Estimated by a model fitted to DFT

crystal & theory & work of separation [J m-2] \\
\hline
Fm-3m Cu(111)/Pm-3n Mo$_{3}$Ga(111) interface & estimated r2SCAN+rVV10 & 3.5 \\
Fm-3m LaSb(100)/P4/nmm ZrS(001) interface & estimated r2SCAN+rVV10 & 0.6 \\
P63/mmc SrIn2P2(0001) on P63mc CdS(0001)A & estimated r2SCAN+rVV10 & 1.1 \\
P4$_{2}$/nmc HfO$_{2}$(001)/Ia-3 In$_{2}$O$_{3}$(100) interface & estimated r2SCAN+rVV10 & 1.9 \\